Predictions of a model fitted to DFT for possibly hypothetical materials.

## a-Ge$_{17}$Te$_{54}$S$_{29}$
ML-r2SCAN+rVV10 results
remark: a learned potential made the glass
formation energy: 0.0 eV per atom